Properties predicted by machine learning for known or invented materials (not simulated directly):

Compound & Theory & Remark & Schottky barrier height for electrons [eV] \\
\hline
WB$_2$/InGaP$_2$(110) Schottky junction & ML-r²SCAN with HSE06 band edges & this method failed a lab check & 0.65 \\
TiB$_2$/β-Ga$_2$O$_3$(010) Schottky junction & ML-r²SCAN with HSE06 band edges & this method failed a lab check & 0.35 \\
Sc$_2$Pt/ZnO(0001) Schottky junction & ML-r²SCAN with HSE06 band edges & this method failed a lab check & -0.40 \\
Ru$_2$B$_3$/Ga$_2$AsSb(001) Schottky junction & ML-r²SCAN with HSE06 band edges & this method failed a lab check & 0.08 \\
TaRu/β-Ga$_2$O$_3$(100) Schottky junction & ML-r²SCAN with HSE06 band edges & this method failed a lab check & 0.36 \\
LaZn$_4$/β-Ga$_2$O$_3$(100) Schottky junction & ML-r²SCAN with HSE06 band edges & this method failed a lab check & 0.10 \\
RhSn2 on AlGaN2(000-1) & ML-r²SCAN with HSE06 band edges & this method failed a lab check & 2.63 \\
Ni3Sn4 on Si(110) & ML-r²SCAN with HSE06 band edges & this method failed a lab check & 0.59 \\
Hf$_2$Ga$_3$/ZnO(000-1) Schottky junction & ML-r²SCAN with HSE06 band edges & this method failed a lab check & 0.12 \\
Pt$_3$Zn/β-Ga$_2$O$_3$(100) Schottky junction & ML-r²SCAN with HSE06 band edges & this method failed a lab check & 0.76 \\
NbZn$_3$/SiGe(110) Schottky junction & ML-r²SCAN with HSE06 band edges & this method failed a lab check & 0.59 \\
ZrAl$_3$/AlN(10-10) Schottky junction & ML-r²SCAN with HSE06 band edges & this method failed a lab check & 2.43 \\
Mg$_3$La/ZnO(0001) Schottky junction & ML-r²SCAN with HSE06 band edges & this method failed a lab check & -0.21 \\
RhAs on InAs(110) & ML-r²SCAN with HSE06 band edges & this method failed a lab check & -0.40 \\
TaIr/3C-SiC(001) Schottky junction & ML-r²SCAN with HSE06 band edges & this method failed a lab check & 0.66 \\
ScNi$_2$Ga/CdSe(0001) Schottky junction & ML-r²SCAN with HSE06 band edges & this method failed a lab check & -0.61 \\